Surrogate-model predictions for materials that may not exist.

At the ML-r2SCAN level, SnCaO₄Si₂ in P-6m2, #187 shows a shear modulus G of 43.4 GPa. According to ML-r²SCAN+rVV10, ZnCdBi2Te6 in C2/c has an estimated energy band gap of 0.53 eV. At the ML-r2SCAN level, Ru3Ti on amorphous HfO2 with 7 O/nm² between them (remark: a learned potential made the glass; this method failed a lab check) shows an effective metal work function of 4.80 eV. At the ML-r²SCAN+rVV10 level, amorphous Ge46Zn26Se28 (remark: a learned potential made the glass) shows a mass per unit volume of 5.11 g/cm^3. At the ML-r²SCAN+rVV10 with HSE06 band edges level, orthorhombic BaTiO₃(010) deposited on hexagonal BN(0001) shows a valence band offset (film relative to the substrate) of -0.95 eV. According to ML-r2SCAN, LaMoN3 in P-1 (at 300 K) has an isotopically pure κph of 3.6 W/(m·K). At the ML-r2SCAN level, Mn₃Ta₂S₂ in P-1, #2 shows a K0 of 93 GPa. At the ML-r²SCAN+rVV10 with HSE06 band edges level, the VRh₃(110)/AlInN₂(100) [wurtzite (11-20)] contact, lattice match 2 (remark: this method failed a lab check) shows an Ec − EF at the interface of 0.69 eV. According to ML-r2SCAN, melt-quenched amorphous silicon aluminum yttrium oxide (Si₀.₄Al₀.₃₈Y₀.₂₂O₁.₇) (remark: a learned potential made the glass) has a formation energy of -3.19 eV atom⁻¹. According to ML-HSE06 + SOC, a GaAs₀.₃₁₂₅Sb₀.₆₈₇₅/Cd₀.₅Mg₀.₅Se heterostructure, (001) orientation, at the in-plane lattice constant of In₀.₁₈₇₅Ga₀.₈₁₂₅As (remark: this method failed a lab check) has a valence band offset (first layer relative to the second layer) of 1.89 eV. According to ML-r²SCAN+rVV10, Y₃Ge₅(001) on an As(0001) substrate (remark: this method failed a lab check) has an interface separation energy of 0.79 J/m². According to ML-r2SCAN, ZnNi₃O₇ in R-3, #148 has a ΔEf of -0.95 eV atom⁻¹. At the ML-r²SCAN+rVV10 with HSE06 band edges level, Si(100) deposited on trigonal La₂O₃(0001) shows a valence band offset (film relative to the substrate) of 2.99 eV. According to ML-r2SCAN, Al dissolved in Ir at 700 K has a segregation free energy at grain boundaries (ΔF_seg) of -0.23 eV. At the ML-r2SCAN level, Mg₂Pd₇InP₃ in I-4m2, #119 shows an intrinsic resistivity at 300 K of 36.4 uOhm cm. At the ML-r²SCAN+rVV10 with HSE06 band edges level, P63/mmc V2AlC(0001) on P21/c As2Se3(010), fit 2 (remark: this method failed a lab check) shows an Ec − EF at the interface of 1.28 eV. According to ML-r²SCAN+rVV10 with HSE06 band edges, Fm-3m KCl(100) on P63/mmc BaNiO3(11-20) has a valence band offset (film relative to the substrate) of -0.36 eV. At the ML-r2SCAN level, HfO₂ with a crystalline OsRh overlayer, with 7 interfacial O atoms per nm² (remark: a learned potential made the glass; this method failed a lab check) shows an effective metal work function of 5.91 eV. At the ML-r2SCAN level, dilute-limit Mo incorporation in copper shows a solution energy E_sol (elemental solute reference) of 2.04 eV. At the ML-r²SCAN+rVV10 level, Cs₃AgSe₂ in R-3c, #167 shows a me* of 0.40 m0. According to ML-r²SCAN+rVV10, TiCoSb(110) on a Li₂AgSb(100) substrate (remark: this method failed a lab check) has an interface separation energy of 1.69 J/m². According to ML-r2SCAN, SiO₂ with a RhCd overlayer (remark: a learned potential made the glass; this method failed a lab check) has an effective metal work function of 3.85 eV. At the ML-r2SCAN level, the (1 1 2) surface plane of Sr₂Rh₃IrAs₄ in P-4m2, #115 shows an E_vac − EF of 3.83 eV. At the ML-r2SCAN level, Cs₂NaNbS₄ in Fddd, #70 shows an electronic contribution to the dielectric constant from r2SCAN of 3.43.